Estimated by a model fitted to DFT

With ML-estimated HSE06, we obtain for the +4 state of the interstitial Ru atom in HfO2 (Pca21) (polar orthorhombic) a migration barrier of 3.32 eV. With ML-estimated r2SCAN, we obtain for As on interstitial sites carrying total charge +3 in Sc2O3 (bixbyite) a migration energy of 1.88 eV.